Values estimated by a neural network for materials that may not exist (not calculations):

crystal; symmetry; theory; result
Ba2La2TaV2GaO14; P-1; ML-DFT (r2SCAN); hole effective mass mh* 8.4 m_0
Ba4AlVO8; P21/c; ML-DFT (r2SCAN); hole effective mass mh* 12.0 m_0
Ga2Sn2O5; P63/mmc; ML-r²SCAN+rVV10; hole effective mass mh* 1.39 m_0
CuZn2GaS4; I-42m; ML-r²SCAN, averaged at 300 K, over all directions; ⟨mh*⟩ 1.15 m_0
Sr(NH3)2I2; C2/m; ML-r²SCAN+rVV10; hole effective mass mh* 1.54 m_0
K10AgSeBr3O4; P4/mmm; ML-r²SCAN+rVV10; hole effective mass mh* 2.95 m_0
Al3Si4Sb3; Pc; ML-r²SCAN+rVV10; hole effective mass mh* 0.37 m_0
Ag5Br2F3; P-4m2; ML-DFT (r2SCAN); hole effective mass mh* 1.47 m_0
ScGaTeO6; P-31c; ML-r²SCAN+U; hole effective mass mh* 4.4 m_0
AgCuAl2S4; I-42m; ML-r²SCAN+rVV10; hole effective mass mh* 1.45 m_0
RbPaSI4; C2/m; ML-r²SCAN+rVV10; hole effective mass mh* 1.70 m_0
Si6H18CaN2O7; C2/c; ML-r²SCAN+rVV10; hole effective mass mh* 8.3 m_0
Cd6H16Br4N2Pb; P21/c; ML-r²SCAN+rVV10; hole effective mass mh* 0.93 m_0
BaZnSnTe4; P4/nbm; ML-r²SCAN+rVV10; hole effective mass mh* 0.66 m_0
CrPSe3S; C2/m; ML-r²SCAN+rVV10; hole effective mass mh* 1.23 m_0
Si2VO4; P1; ML-r²SCAN+U; hole effective mass mh* 8.2 m_0